Properties predicted by machine learning for known or invented materials (not first-principles results):

Formula & Symmetry & System & Functional & Remark & Result \\
\hline
CoNb gate on a-HfO2 & - & - & ML-r2SCAN meta-GGA & a learned potential made the glass; this method failed a lab check & effective workfunction Φ_eff 3.82 eV \\
Zn3Al2O6 & R3 & - & ML-r2SCAN meta-GGA & without LO-TO splitting & highest-frequency Γ mode without LO–TO splitting 806 1/cm \\
MnGe11S24 & P2 & - & ML-HSE06 hybrid DFT & - & predicted E_gap 1.31 eV \\
La4Ag3Sb8 & I-42m & - & ML-r2SCAN meta-GGA & - & shear modulus μ 31.1 GPa \\
tetragonal tin dioxide (101)/cubic aluminum arsenide (100) heterojunction & - & - & ML-r²SCAN+rVV10 with HSE06 band edges & - & VBM of SnO2 relative to AlAs -2.44 eV \\
C7H4CdN4O3 & P21/c & (011) surface & ML-r²SCAN+rVV10 & - & ionization potential 6.51 eV \\
BaSrBi2F12 & R-3 & - & ML-r2SCAN meta-GGA & - & hole eff. mass 8.2 m_0 \\
BaMo4O8(PO4)2 & I-42m & N replacing O & ML-HSE06 hybrid DFT & further charges may be stable & (0/-1) charge transition level above the VBM 1.88 eV \\
Mg3Nb3In2Ga3Ir4 & Pmmm & - & ML-r2SCAN meta-GGA & - & shear modulus μ 66 GPa \\
indium(101) bonded to lithium niobate-type lithium niobate (11−20) & - & - & ML-r²SCAN+rVV10 & this method failed a lab check & W_sep 0.46 J/m² \\
amorphous arsenic-selenium (34 at.% As and 66 at.% Se) & - & - & ML-r²SCAN+rVV10 & a learned potential made the glass & density 4.38 g/cm^3 \\
BiAlO3/Ag0.5Na0.5SbO3 interface grown on SrSn0.25Ti0.75O3(001) & - & - & an ML model of a dielectric-dependent hybrid+SOC & this method failed a lab check & VBM of BiAlO3 relative to Na0.5Ag0.5SbO3 -0.09 eV \\
Ca5MnO6 & C2/m & - & ML-r²SCAN+U & - & hole eff. mass 13.1 m_0 \\
amorphous Al-B-P-O (cation ratio Al:B:P = 49:33:18) & - & - & ML-r²SCAN with HSE06's shift & a learned potential made the glass; this method failed a lab check & predicted Tauc-plot optical bandgap 6.96 eV \\
Sn3Ru gate on a-HfO2 & - & - & ML-r2SCAN meta-GGA & a learned potential made the glass & ideal work of separation with unrelaxed surfaces 0.37 J/m² \\
Ti2Pt2InSb & I-42d & - & ML-r2SCAN meta-GGA & - & average electron effective mass 1.22 m_0 \\
Pm-3m TbMg(100) on Fm-3m NiSi2(110) & - & - & ML-r²SCAN+rVV10 & this method failed a lab check & W_sep 3.06 J/m² \\
amorphous silicon-tellurium-selenium (18 at.% Si, 12 at.% Te and 70 at.% Se) & - & - & ML-r2SCAN meta-GGA & a learned potential made the glass & static k value 8.7 \\
barium zirconate/Pb0.5Ba0.5TiO3 interface grown on KTaO3(001) & - & - & an ML model of a dielectric-dependent hybrid+SOC & this method failed a lab check & VBM of BaZrO3 relative to Ba0.5Pb0.5TiO3 -1.17 eV \\
2L-FeS & - & - & ML-r²SCAN+rVV10 & this method failed a lab check & work of separation W_sep 0.329 J/m² \\
Cu5S4(001) & P2_1/c & - & ML-r²SCAN+rVV10 & - & vacuum work function 5.64 eV \\
ML zirconium disulfide supported on titanium carbide (100) & - & - & ML-r²SCAN+rVV10 with HSE06 band edges & this method failed a lab check & n-type barrier height 0.30 eV \\
triberyllium dinitride & P2_1/c & - & ML-r²SCAN, quasi-harmonic to first order & - & average linear CTE at 300 K (r2SCAN) 7.1 ×10⁻⁶ K⁻¹ \\
SiO(NO3)2 & Fmmm & (001) surface & ML-r2SCAN meta-GGA & - & ionization potential 8.11 eV \\
GaSb0.1875P0.8125/GaSb0.3125As0.6875 interface grown on InSb(001) & - & - & ML-HSE06+SOC & this method failed a lab check & VBM of GaP0.8125Sb0.1875 relative to GaAs0.6875Sb0.3125 -0.07 eV \\
Rb2TiCl4F2 & C2/m & - & ML-r²SCANh & - & ion-clamped dielectric constant 2.68 \\
HgSr3Se4(114) & P-4m2 & from the bulk band edges & ML-r²SCAN+rVV10 & - & ionization potential 4.75 eV \\
bcc sodium(110) on a hexagonal boron nitride (0001) substrate & - & - & ML-r²SCAN+rVV10 & this method failed a lab check & W_sep 0.19 J/m² \\
Cs2LiTaTe6S14 & Fddd & - & ML-r²SCAN+rVV10 & - & predicted E_gap 0.99 eV \\
a-SiO2/a-HfO2 (oxide layer: 50% Lu + 50% Sr) & - & - & ML-r2SCAN meta-GGA & a learned potential made the glass; this method failed a lab check; the HfO2 is largely crystalline & change in threshold voltage -0.751 V \\
Al3GaGe5 & Imm2 & - & ML-r2SCAN meta-GGA & - & ΔEf -0.01 eV atom⁻¹ \\
ML hafnium disulfide supported on vanadium nitride (100) & - & - & ML-r²SCAN+rVV10 & - & work of separation without relaxation 0.75 J/m² \\